Surrogate-model predictions

Q: What does ML-predicted r2SCAN+rVV10 give for Pd4S(100) covered by ZrGe2(010)?
A: The work of separation is 3.88 J/m2.

Q: What does ML-predicted r2SCAN+rVV10 give for YSi(010) covered by Sm(0001)?
A: The work of separation is 1.78 J/m2.

Q: What does ML-predicted r2SCAN+rVV10 give for Im-3m Na(100) on F-43m AlAs(100) (remark: this method failed a lab check: work of separation)?
A: The work of separation is 1.29 J/m2.

Q: What does ML-predicted r2SCAN+rVV10 give for the Na(110)–polar orthorhombic hafnia-type HfO2(100) interface (remark: this method failed a lab check: a work of adhesion's change between two substrates)?
A: The work of separation is 0.9 J/m2.

Task: estimate the ML-predicted r2SCAN+rVV10 result for AgInS2(110) covered by PbZrO3(100).
Answer: work of separation 0.74 J/m2

Task: estimate the ML-predicted r2SCAN+rVV10 result for Hf2Ge(101) covered by Cu3Au(100).
Answer: work of separation 3.47 J/m2

Q: What does ML-predicted r2SCAN+rVV10 give for Zr3Te(100) covered by NiB(110)?
A: The work of separation is 3.83 J/m2.

Q: What does ML-predicted r2SCAN+rVV10 give for Pm-3n V3Sn(100) on P42/ncm AuI(001) (remark: this method failed a lab check: work of separation)?
A: The work of separation is 1.15 J/m2.

Task: estimate the ML-predicted r2SCAN+rVV10 result for Fm-3m Au(100) on P63/mmc Mg(0001).
Answer: work of separation 2.8 J/m2

Q: What does ML-predicted r2SCAN+rVV10 give for 4H SiC(11-20) covered by GeAsSe(001)?
A: The work of separation is 0.99 J/m2.

Task: estimate the ML-predicted r2SCAN+rVV10 result for CuTe(001) covered by ZrIr3(100).
Answer: work of separation 2.25 J/m2

Task: estimate the ML-predicted r2SCAN+rVV10 result for the Rh(111)–WB(110) interface (remark: this method has passed no lab check, and failed one on pairs that react).
Answer: work of separation 4.67 J/m2

Task: estimate the ML-predicted r2SCAN+rVV10 result for SmRh(100) covered by TbTe(100).
Answer: work of separation 1.96 J/m2

Task: estimate the ML-predicted r2SCAN+rVV10 result for Te2O5(10-1) covered by CdAs2(100).
Answer: work of separation 1.27 J/m2

Q: What does ML-predicted r2SCAN+rVV10 give for Li3As(10-10) covered by BaF2(111)?
A: The work of separation is 0.85 J/m2.

Q: What does ML-predicted r2SCAN+rVV10 give for P-62m TaN(10-10) on Pm-3m FeNi3(111)?
A: The work of separation is 3.81 J/m2.

Task: estimate the ML-predicted r2SCAN+rVV10 result for PbTi3O7(001) covered by Ca2AsI(0001).
Answer: work of separation 0.25 J/m2

Q: What does ML-predicted r2SCAN+rVV10 give for rhombohedral LaAlO3(11-20) covered by Mo2GaC(0001) (remark: this method failed a lab check: work of separation)?
A: The work of separation is 2.06 J/m2.

Q: What does ML-predicted r2SCAN+rVV10 give for the Ag(111)–C54-type TiSi2(010) interface (remark: this method has passed no lab check, and failed one on pairs that react)?
A: The work of separation is 2.13 J/m2.

Q: What does ML-predicted r2SCAN+rVV10 give for Cmmm Ta5B6(010) on Fd-3m Si(111) (remark: this method failed a lab check: work of separation)?
A: The work of separation is 3.51 J/m2.

Q: What does ML-predicted r2SCAN+rVV10 give for FeAs2(010) covered by Sn(100) (remark: this method failed a lab check: work of separation)?
A: The work of separation is 1.12 J/m2.

Task: estimate the ML-predicted r2SCAN+rVV10 result for HfC(100) covered by NbB2(10-11).
Answer: work of separation 2.35 J/m2

Task: estimate the ML-predicted r2SCAN+rVV10 result for CdO(100) covered by NiAl(110) (remark: this method failed a lab check: work of separation).
Answer: work of separation 1.4 J/m2

Task: estimate the ML-predicted r2SCAN+rVV10 result for MgPSe3(0001) covered by Ti2AlC(0001) (remark: this method failed a lab check: work of separation).
Answer: work of separation 3.26 J/m2